Estimated by a model fitted to DFT

Compound; Theory; Remark; Result
I4/mmm Na4OI2(001) on R-3m SrCeN2(10-14); surrogate r²SCAN+rVV10; -; ideal work of separation (W_sep) 0.36 J m-2
In(101)/LiTaO₃(10−10) stack; surrogate r²SCAN+rVV10; this method failed a lab check: a work of adhesion's change between two substrates; separation work 0.44 J m-2
Cr(110)/HfGeO₄(001) stack; surrogate r²SCAN+rVV10; this method failed a lab check: a work of adhesion's change between two substrates; separation work 2.53 J m-2
Rh(100)/Ag₂GeO₃(001) stack; surrogate r²SCAN+rVV10; this method failed a lab check: work of separation; ideal work of separation (W_sep) 2.57 J m-2